Surrogate-model predictions

Within surrogate HSE06, Y at a Zn site next to interstitial H in wurtzite ZnO is found to have a binding energy, neutral complex from neutral partners of -0.24 eV. Within ML-estimated HSE06, an Al atom occupying a Ga site next to Mn substituting for Ga in β-Ga2O3 (remark: shallow levels aren't counted) is found to have a 0/-1 charge-state transition energy above the VBM of 2.75 eV.